ML-r²SCAN gives the (2 1 1) face of cubic neptunium gallium sulfide (NpGa3S4) (space group Pm-3n) an energy of oxygen adsorption with the regularized-restored SCAN (r²SCAN) functional of -0.45 eV. an ML model of the study of adsorption in HSE06+D4 (starting from r²SCAN's structures) predicts that the (20-21) surface of Mn2FeAs3 (space group P-3m1) has an E_ads(Cl) from HSE06+D4 of -1.05 eV. ML-BEEF-vdW, on RPBE's structures predicts that the (10-12) surface of Tc9Mo2C3N3 (space group P63/mmc) has a ΔE_OH* (BEEF-vdW) of -1.13 eV. an ML model of the study of adsorption in HSE06 (starting from r²SCAN's structures) predicts that the rhombohedral intermetallic PtZn6(01-12) surface (space group R-3) has an energy of adsorption of CO from the Heyd–Scuseria–Ernzerhof (HSE06) functional of -0.83 eV. ML-RPBE predicts that the C15 YRh2(1 1 1) surface has a DFT (RPBE) adsorption energy for N* of -0.82 eV. an ML model of the study of adsorption in HSE06 (starting from r²SCAN's structures) gives the (0 0 1) face of tetragonal rubidium ruthenium phosphide (RbRu2P2) (space group I4/mmm) an energy of adsorption of NH3 from the Heyd–Scuseria–Ernzerhof (HSE06) functional of -0.40 eV. ML-BEEF-vdW, on RPBE's structures predicts that the hexagonal intermetallic Au4Ag3(10-11) surface (space group P6/mmm) has an energy of adsorption Ead of chlorine at the BEEF-vdW level of -0.52 eV. ML-r²SCAN gives the (1 0 0) face of tetragonal lanthanum nickel zinc germanide (LaNiZnGe2) (space group P4/nmm) an energy of hydrogen adsorption with the regularized-restored SCAN (r²SCAN) functional of -0.57 eV. ML-r²SCAN predicts that the orthorhombic intermetallic Sc2Rh2Ga(1 1 0) surface (space group Immm) has a CO adsorption energy using the regularized-restored SCAN (r²SCAN) functional of -2.02 eV. ML-r²SCAN gives the (1 1 0) face of orthorhombic vanadium tantalum germanide (V4Ta2Ge5) (space group Ibam) a CO adsorption energy using the regularized-restored SCAN (r²SCAN) functional of -1.99 eV. an ML model of the study of adsorption in HSE06 (starting from r²SCAN+rVV10's structures) gives the (0 1 0) face of orthorhombic cadmium zinc beryllium telluride (CdZn2BeTe4) (space group Pmc2_1) a hybrid-DFT (HSE06) adsorption energy for *S of 0.58 eV. ML-r²SCAN predicts that the (1 1 1) face of orthorhombic vanadium oxide (VO3) (space group Cmcm) has an OH adsorption energy using the regularized-restored SCAN (r²SCAN) functional of 1.59 eV.